The (100) surface of ThAl12 (Fm-3m) was studied in ML-r²SCAN, where its surface energy γ equals 1.1 J/m^2.
The (221) surface plane of Ag3Cu5 (Cmmm) was studied in ML-r²SCAN, where its surface energy γ equals 1.2 J/m^2.
The (111) surface plane of FeLa2 (Fm-3m) was studied in ML-r²SCAN, where its surface energy γ equals 0.6 J/m^2.
The (100) surface plane of ScCoTi (Pnma) was studied in ML-r²SCAN, where its surface energy γ equals 1.7 J/m^2.